Estimated by a model fitted to DFT

[estimated HSE06] alpha-Al2O3 in R-3c, B on Al's site next to Y on Al's site: binding energy (> 0 is attractive) for B_Al⁰ + Y_Al⁰ → (B_Al-Y_Al)⁰ = 0.43 eV
[ML-estimated HSE06] baddeleyite-type hafnium dioxide, nitrogen dopant on an oxygen site paired with a nitrogen interstitial defect (remark: shallow levels aren't counted): donor level (+1/0) above E_v = 2.42 eV
[surrogate HSE06] 4H-carborundum in P63mc, hexagonal, aluminum dopant on a silicon site paired with an antimony dopant on a carbon site (remark: shallow levels aren't counted): donor level (+1/0) below E_c = 2.47 eV